# Surrogate-model predictions for materials that may not exist

ML-r²SCAN+rVV10 predicts that Tl (0001) on a NiGe (111) substrate (remark: this method failed a lab check) has an ideal work of separation of 1.30 J m-2.
ML-r²SCAN+rVV10 predicts that RuAl(110) on MoO3(100) (molybdite structure) (remark: this method failed a lab check) has an ideal work of separation of 1.30 J m-2.
ML-r²SCAN+rVV10 predicts that La(111) on ZrC(001) (rock salt structure) (remark: this method failed a lab check) has an ideal work of separation of 2.15 J m-2.
ML-r²SCAN+rVV10 predicts that Tl (0001) on an YOF (0001) substrate (remark: this method failed a lab check) has an ideal work of separation of 0.32 J m-2.
ML-r²SCAN+rVV10 gives Sb (0001) on a CaWO4 (112) substrate (remark: this method failed a lab check) an ideal work of separation of 0.31 J m-2.
ML-r²SCAN+rVV10 predicts that CuAu(101) on MgF2(100) (rutile structure) (remark: this method failed a lab check) has an ideal work of separation of 0.34 J m-2.
ML-r²SCAN+rVV10 gives CuZn (110) on an YVO4 (100) substrate (remark: this method failed a lab check) an ideal work of separation of 0.61 J m-2.
ML-r²SCAN+rVV10 gives Sb(0001) on CaMoO4(001) (scheelite structure) (remark: this method failed a lab check) an ideal work of separation of 0.27 J m-2.
ML-r²SCAN+rVV10 gives Bi (0001) on a Sr-terminated SrZrO3 (101) substrate (remark: this method failed a lab check) an ideal work of separation of 0.37 J m-2.
ML-r²SCAN+rVV10 predicts that Fe (110) on a Ta-terminated tungsten carbide-type TaN (10−12) substrate (remark: this method failed a lab check) has an ideal work of separation of 4.27 J m-2.
ML-r²SCAN+rVV10 predicts that W(110) on WO3(−101) (monoclinic tungsten trioxide structure) (remark: this method failed a lab check) has an ideal work of separation of 1.60 J m-2.
ML-r²SCAN+rVV10 predicts that Cu3Au(111) on MoB(110) (α-MoB structure) (remark: this method failed a lab check) has an ideal work of separation of 3.10 J m-2.